formula  symmetry  case  method  remark  result
BiGaO3/CaZrO3 on a (001) SrZr0.75Hf0.25O3 substrate  -  -  an ML model of a dielectric-dependent hybrid with spin–orbit coupling  this method failed a lab check  hole barrier from the first layer into the second 1.23 eV
MgNb2S4 (magnesium niobium sulfide)  Pnnm  niobium self-interstitial (Nb_{i})  ML-HSE  further charges may be stable  transition level above valence band (+1/0) 0.76 eV
MoTe2 monolayer/Sb(01-12)  -  -  ML-r²SCAN+rVV10 with HSE06 band edges  this method failed a lab check  electron barrier 0.53 eV
LiBNH5  Pbca  -  ML-r²SCAN+rVV10  -  hole mass 3.11 m_e
a-Al22.5Si17O46N14.5  -  -  ML-r²SCAN+rVV10  a learned potential made the glass  density 2.91 g/cm³
Mo4InB4 (molybdenum indium boride)  Immm  -  ML-r²SCAN  -  bulk modulus 244 GPa
Si0.71875Ge0.28125/Si0.375Ge0.625 on a (001) Ge substrate  -  -  ML-HSE06 with spin–orbit coupling  this method failed a lab check  electron barrier from the first layer into the second 0.33 eV
CsRb2IrH6 (cesium rubidium iridium hydride)  Fm-3m  -  ML-r²SCAN  -  predicted band gap 3.26 eV
HgSn2As2 (mercury tin arsenide)  R-3m  -  ML-HSE  -  predicted band gap 0.00 eV
crystalline IrC/a-ZrO2 gate stack  -  -  ML-r²SCAN  a learned potential made the glass  unrelaxed work of separation 1.97 J/m²
ZnSnO3 (zinc tin oxide)  R-3c  oxygen self-interstitial (O_{i})  ML-DD-RSH-CAM  further charges may be stable  transition level above valence band (+1/0) 2.00 eV
Pb3V4O3F19  Cc  -  ML-r²SCAN+U+rVV10  -  energy of formation -2.81 eV/atom
Ta9Ba8AuGa2Ge7  I-4m2  -  ML-r²SCAN  -  bulk modulus 49.2 GPa
a-In32.1Hf6.6O61.3  -  -  ML-r²SCAN+rVV10  a learned potential made the glass  Young's modulus 113 GPa
amorphous Co66Si10B24  -  -  ML-r²SCAN  a learned potential made the glass  density 7.74 g/cm³
SrPtB3 (strontium platinum boride)  Cmcm  -  ML-r²SCAN  -  plasma frequency 3.12 eV